Compound, Space group, Functional, Remark, Result
film of iridium monosilicide (101) [Pnma] on lanthanum tristannide (100) [Pm-3m], -, ML-r²SCAN+rVV10, this method failed a lab check, work of separation 2.3 J/m²
Li2Pu2O5, "P2_1/c, No. 14", ML-r²SCAN+rVV10, -, effective mass (holes) 7 m_0
Ir4Ni3Ga, "Cc, No. 9", ML-r2SCAN, -, shear modulus 109 GPa
"junction between In0.125Al0.625Ga0.25As0.3125Sb0.6875 and Cd0.9375Hg0.0625Se, coherently strained to (001)-oriented GaSb", -, ML-HSE06 with spin–orbit coupling, this method failed a lab check, ΔE_c (Hg0.0625Cd0.9375Se relative to In0.125Al0.625Ga0.25As0.3125Sb0.6875) -1.1 eV
Y3Cu4Fe4, "Immm, No. 71", ML-r2SCAN, -, bulk elastic modulus 97 GPa
CaSnTi2O6, "Amm2, No. 38", ML-r²SCAN+U, -, predicted energy band gap 2.0 eV
Li3CeF6(0 0 1), "C2/m, No. 12", ML-r2SCAN, -, surface energy per unit area 0.4 J/m²
Pr3TlO6, P2/m, ML-HSE06, -, electronic dielectric constant 4.3